Please note that all values here are machine-learned estimates of the indicated method's results, not actual calculations or measurements. Some random noise has been added.

Here the solute segregation energy (energy with the dopant at its preferred interface site less that with it in the semiconductor) for an interstitial Hf atom at the interface of Re on Si(001) (remark: an idealized interface) is given by surrogate r2SCAN as -3.9 eV.
For a system consisting of interstitial N next to interstitial Na in zinc-blende InP (F-43m), the surrogate HSE06 binding energy (positive if they attract) (between neutral defects) is about 1.5 eV.
Surrogate HSE06 predicts the binding energy (positive if they attract) (between neutral defects) for a Co interstitial defect next to a vanadium substitutional in diamond cubic Si to be 1.10 eV.
The work of separation after relaxation for Re(0001) on MoC(10-10) with F at 12.2 atoms per nm² trapped beneath the film (remark: this method has passed no lab check, and failed one on pairs that react), according to surrogate r2SCAN+rVV10, is about 0.25 J/m2.
The interstitial detachment energy (cost of moving the added interstitial far from the cluster, all species neutral) obtained with surrogate HSE06 for the Sc_i defect trapped by the vacancy-dopant cluster B4V in diamond cubic silicon (Fd3̄m) is 3.9 eV.
Result for Co(0001) bonded to β-gallia-structured Ga2O3(100) with 13.3 atoms/nm² of C in between (remark: not checked against measurements), surrogate r2SCAN level, relaxed work of separation (cost per unit area of detaching the film, with the impurity on the more favourable face): about 0.2 J/m2.
The surrogate r2SCAN+rVV10 result for the relaxed work of separation of a layer of Au(111) on a substrate of V-terminated SrVO3(001) with a sheet density of 9.1e14 H atoms per cm² sandwiched between them (remark: this method has passed no lab check, and failed one on pairs that react) is about 0.3 J/m2.
